Q: What does ML-r2SCAN+U+rVV10 give for Fe1 Mn1 O3 Pb1 (P-4m2, tetragonal)?
A: The estimated bandgap is 1.2 eV.